Surrogate-model predictions

wurtzite AlN, B_Al-Sn_Al pair by surrogate HSE06 (remark: shallow levels aren't counted) => depth of the +1/-1 level below the CBM 1.33 eV
θ-Al2O3, nearest-neighbor pair of an extra, interstitial Cu atom and interstitial Cu by ML-estimated HSE06 => reaction energy gain for Cu_i(+2) + Cu_i(+2) → Cu_i–Cu_i(+4) -1.22 eV
silicon, In_Si-Be_i pair by surrogate HSE06 => E_B (neutral) 1.08 eV
β-Ga2O3, Be-on-Ga substitution adjacent to one W atom in place of a host Ga atom by estimated HSE06 (remark: shallow levels aren't counted) => ε(+2/+1) above the valence band maximum 2.25 eV
litharge-type SnO, complex of potassium substituting for tin and zinc substituting for tin by ML-HSE06 (remark: shallow levels aren't counted) => (0/-1) level measured from the valence band maximum 0.15 eV
wurtzite GaN, tin atom occupying a gallium site next to an oxygen interstitial by ML-estimated HSE06 => binding energy (positive if they attract) (Sn_Ga(+1) + O_i(0) → Sn_Ga–O_i(+1)) -0.04 eV
tetragonal GeO2, one Ni atom in place of a host Ge atom and the C interstitial on neighbouring sites by ML-HSE06 => binding energy with pair and constituents neutral 5.01 eV
bixbyite Sc2O3, single N interstitial paired with C at a site normally held by Sc at nearest-neighbour distance by estimated HSE06 (remark: shallow levels aren't counted) => transition level above valence band (+3/+2) 1.63 eV
α-quartz SiO2 in P3221, nearest-neighbour pair of one Al atom in place of a host Si atom and the Ag_Si substitutional defect by ML-predicted HSE06 (remark: shallow levels aren't counted) => transition level above valence band (0/-1) 1.72 eV
bixbyite In2O3, interstitial Cl next to interstitial Na by ML-estimated HSE06 => neutral-state association energy -0.12 eV
3C-SiC, Sc atom occupying a C site beside a P atom occupying a Si site by ML-predicted HSE06 (remark: shallow levels aren't counted) => location of ε(+1/0) above the valence band edge 1.12 eV
wurtzite ZnO, Si-on-O substitution paired with a single N atom replacing O at nearest-neighbour distance by ML-estimated HSE06 (remark: shallow levels aren't counted) => energy of the +4/+3 transition above the valence band top 0.15 eV
β-Si3N4, single C interstitial in the first coordination shell of an interstitial O atom by surrogate HSE06 => binding energy in the neutral charge state 3.26 eV
zinc-blende GaAs, zinc replacing a gallium atom next to a Mn_i interstitial by estimated HSE06 => binding energy of the -1 complex 0.17 eV
monoclinic HfO2, nearest-neighbor pair of a Li_i interstitial and Br in place of one O atom by ML-predicted HSE06 (remark: shallow levels aren't counted) => transition level above valence band (+2/0) 4.92 eV
B1 MgO, nearest-neighbour configuration of a single As atom replacing O and In on the Mg sublattice by ML-predicted HSE06 (remark: shallow levels aren't counted) => +1/0 charge-state transition energy above the VBM 2.38 eV
Hf0.5Zr0.5O2 in hafnia's polar orthorhombic form, with Hf and Zr in alternate (001) planes, W-on-Hf substitution and Li at an interstitial site side by side by ML-HSE06 (remark: shallow levels aren't counted) => transition level above valence band (-1/-2) 4.71 eV
orthorhombic Si2N2O, Hf_Si-S_N complex by ML-HSE06 (remark: shallow levels aren't counted) => +1/-1 charge-state transition energy above the VBM 4.63 eV
fluorite CeO2, W_Ce-W_Ce pair by ML-predicted HSE06 => neutral binding energy 0.61 eV
h-BN, Ba on B's site next to interstitial F by ML-predicted HSE06 => energy released by the reaction Ba_B(+1) + F_i(-1) → Ba_B–F_i(0) 3.19 eV
germanium, Pt in place of one Ge atom next to the Ge vacancy by surrogate HSE06 => binding energy (attraction positive) for Pt_Ge(0) + v_Ge(-2) → Pt_Ge–v_Ge(-2) 2.15 eV
TiO2 in P42/mnm, migration of interstitial hafnium, rutile, charge +2 by ML-HSE06 => activation energy for migration 1.83 eV
2H-MoS2 in P63/mmc, Sn_Mo substitutional defect directly beside the S_Mo substitutional defect by ML-estimated HSE06 (remark: shallow levels aren't counted) => ε(0/-1) referenced to the valence band edge 0.14 eV
monoclinic ZrO2, Cu on Zr's site next to Re on Zr's site by surrogate HSE06 => pair binding energy (Cu_Zr(0) + Re_Zr(+3) → Cu_Zr–Re_Zr(+3)) 0.44 eV
ZrSiO4 in I41/amd, interstitial Fe diffusion, zircon-type, charge +1 by ML-estimated r2SCAN => energy barrier for diffusion (excluding formation) 0.44 eV
cubic diamond (C), Ga occupying one C site as a nearest neighbour of substitutional Pt on the C site by estimated HSE06 (remark: shallow levels aren't counted) => ε(-1/-2) above the valence band maximum 4.59 eV
Au in Fm-3m, vacancy-mediated N diffusion, fcc, on Au's site, paired with a vacancy of Au by ML-r2SCAN => activation energy for migration 0.64 eV
CuAu-type InGaAs2, Re_Ga substitution next to Ta on the In site, an ordered alloy by estimated HSE06 => neutral-state association energy 0.29 eV
hafnon, HfSiO4, Ga on O's site next to interstitial N by ML-HSE06 (remark: shallow levels aren't counted) => 0/-1 thermodynamic level (from VBM) 4.18 eV
rhombohedral LaAlO3 in R-3c, Na_La-Y_Al pair by ML-predicted HSE06 (remark: shallow levels aren't counted) => -1/-2 ionization level above the VBM 0.75 eV
wurtzite BeO, first-neighbour pair formed by As on the O sublattice and Li on the Be sublattice by estimated HSE06 => pair binding energy at total charge -1 0.12 eV
cubic Y2O3 in Ia-3, Cl occupying one O site and Hf occupying one Y site on neighbouring sites by surrogate HSE06 (remark: shallow levels aren't counted) => transition level for +1/0 relative to the VBM 4.85 eV